Machine-learning estimates for materials that may not exist

interface of KxNa1−xTaO3 (x = 0.5) with K0.5Na0.5Ta0.25Nb0.75O3, coherently strained to (001)-oriented KTaO3 / an ML model of a dielectric-dependent hybrid with spin–orbit coupling (remark: this method failed a lab check) / conduction band offset ΔEc (positive if lower in K0.5Na0.5TaO3) -0.6 eV
YScO3/LaInO3 on Sr0.5Pb0.5Zr0.75Sn0.25O3(001) / an ML model of a dielectric-dependent hybrid with spin–orbit coupling (remark: this method failed a lab check) / conduction band offset ΔEc (positive if lower in YScO3) -1.3 eV
interface of β-Ga2O3 with β-(InxGa1−x)2O3 (x = 0.25), coherently strained to (−201)-oriented β-Al1.25In0.5Ga0.25O3 / an ML model of a dielectric-dependent hybrid with spin–orbit coupling (remark: this method failed a lab check) / conduction band offset ΔEc (positive if lower in β-Ga2O3) -0.1 eV
interface of Ba0.5Pb0.5Ti0.75Ge0.25O3 with lanthanum gallate, coherently strained to (001)-oriented LSAT / an ML model of a dielectric-dependent hybrid with spin–orbit coupling (remark: this method failed a lab check) / conduction band offset ΔEc (positive if lower in Ba0.5Pb0.5Ti0.75Ge0.25O3) 2.1 eV
interface of NaxAg1−xTaO3 (x = 0.5) with SrHfxSn1−xO3 (x = 0.75), coherently strained to (001)-oriented LSAT / an ML model of a dielectric-dependent hybrid with spin–orbit coupling (remark: this method failed a lab check) / conduction band offset ΔEc (positive if lower in Na0.5Ag0.5TaO3) 2.4 eV
Ba0.5Pb0.5Hf0.75Ti0.25O3/Sr0.5Ca0.5SnO3 on NdScO3(001) / an ML model of a dielectric-dependent hybrid with spin–orbit coupling (remark: this method failed a lab check) / conduction band offset ΔEc (positive if lower in Ba0.5Pb0.5Hf0.75Ti0.25O3) -0.3 eV
interface of lead titanate with CaSnxGe1−xO3 (x = 0.5), coherently strained to (001)-oriented Ba0.5Pb0.5TiO3 / an ML model of a dielectric-dependent hybrid with spin–orbit coupling (remark: this method failed a lab check) / conduction band offset ΔEc (positive if lower in PbTiO3) 0.3 eV
interface of strontium zirconate with Ba0.5Ca0.5Hf0.75Ti0.25O3, coherently strained to (001)-oriented La0.5Bi0.5Al0.25In0.75O3 / an ML model of a dielectric-dependent hybrid with spin–orbit coupling (remark: this method failed a lab check) / conduction band offset ΔEc (positive if lower in SrZrO3) -1.1 eV
β-Y1.25Lu0.5Sc0.25O3/β-Al0.75In0.5Ga0.75O3 on β-Al1.5Ga0.5O3(−201) / an ML model of a dielectric-dependent hybrid with spin–orbit coupling (remark: this method failed a lab check) / conduction band offset ΔEc (positive if lower in β-Y1.25Lu0.5Sc0.25O3) -2.1 eV
β-Al0.5In0.25Ga1.25O3/β-Al0.5In0.5GaO3 on β-Ga2O3(−201) / an ML model of a dielectric-dependent hybrid with spin–orbit coupling (remark: this method failed a lab check) / conduction band offset ΔEc (positive if lower in β-Al0.5In0.25Ga1.25O3) -0.2 eV
β-In0.5Ga1.5O3/β-Al0.5In0.5GaO3 on β-Ga2O3(010) / an ML model of a dielectric-dependent hybrid with spin–orbit coupling (remark: this method failed a lab check) / conduction band offset ΔEc (positive if lower in β-In0.5Ga1.5O3) 0.4 eV
interface of lanthanum scandate with strontium hafnate, coherently strained to (001)-oriented Ba0.5Pb0.5SnO3 / an ML model of a dielectric-dependent hybrid with spin–orbit coupling (remark: this method failed a lab check) / conduction band offset ΔEc (positive if lower in LaScO3) -0.2 eV
interface of BaZrxTi1−xO3 (x = 0.5) with KxNa1−xNbO3 (x = 0.5), coherently strained to (001)-oriented SrSnO3 / an ML model of a dielectric-dependent hybrid with spin–orbit coupling (remark: this method failed a lab check) / conduction band offset ΔEc (positive if lower in BaZr0.5Ti0.5O3) -1.0 eV
β-Al0.75Ga1.25O3/β-Al0.5In0.25Ga1.25O3 on β-Ga2O3(−201) / an ML model of a dielectric-dependent hybrid with spin–orbit coupling (remark: this method failed a lab check) / conduction band offset ΔEc (positive if lower in β-Al0.75Ga1.25O3) -0.3 eV
interface of silver niobate with lead metagermanate, coherently strained to (001)-oriented PbGeO3 / an ML model of a dielectric-dependent hybrid with spin–orbit coupling (remark: this method failed a lab check) / conduction band offset ΔEc (positive if lower in AgNbO3) -1.4 eV
β-AlGaO3/β-Sc0.75Ga1.25O3 on β-Ga2O3(010) / an ML model of a dielectric-dependent hybrid with spin–orbit coupling (remark: this method failed a lab check) / conduction band offset ΔEc (positive if lower in β-AlGaO3) -0.3 eV